Ba$_4$(H$_6$TeO$_6$)(P$_4$O$_{12}$)·2H$_2$O (C2/c) was studied in ML-HSE06 hybrid DFT, where its estimated band gap equals 5.70 eV.